SrMgWZn (R3m) by ML-DFT-r2SCAN => interband ε2 at 2 eV 15.9
CaIn4Rh2 (I4/mmm, no. 139) by ML-DFT-r2SCAN => interband ε2 at 2 eV 13.2
LaRu8P2 (C2/m, no. 12) by ML-DFT-r2SCAN => interband ε2 at 2 eV 31.4
Cr6InNi6Se17 (Cmcm) by ML-r2SCAN+rVV10 => interband ε2 at 2 eV 13.0
Mn2AlSi (Amm2, no. 38) by ML-DFT-r2SCAN => interband ε2 at 2 eV 20.1
Rb3Al4Zn2Ga5Sn4 (Pmmn, no. 59) by ML-DFT-r2SCAN => interband ε2 at 2 eV 30.9
Pd4IrAl5 (P4/mmm, no. 123) by ML-DFT-r2SCAN => interband ε2 at 2 eV 4.65
Sm2Pd6P3 (I41/amd, no. 141) by ML-DFT-r2SCAN => interband ε2 at 2 eV 16.1